Rough figures, taken from calculations and perturbed at random

zinc-blende ZnS, pair made of H at an interstitial site and Zn-site Ag (H_i–Ag_Zn)
functional: approximate hybrid DFT (HSE06)
charge-state transition level (-2/0) referenced to the VBM: 3.37 eV

ZrSiO4 (zirconium silicate) [I4_1/amd], pair made of Zr-site La and Zr-site La (LaZr–LaZr)
functional: approximate hybrid DFT (HSE06)
charge-state transition level (0/+2) referenced to the VBM: 0.06 eV

hafnon (hafnium silicate), pair made of H at an interstitial site and Hf-site La (H_i–La_Hf)
functional: approximate hybrid DFT (HSE06)
charge-state transition level (-2/0) referenced to the VBM: 5.24 eV

ordered Hf0.5Zr0.5O2 [Pc], pair made of H at an interstitial site and O-site F (H_i–F_O), modeled as an ordered alloy
functional: approximate hybrid DFT (HSE06)
charge-state transition level (0/+2) referenced to the VBM: 3.65 eV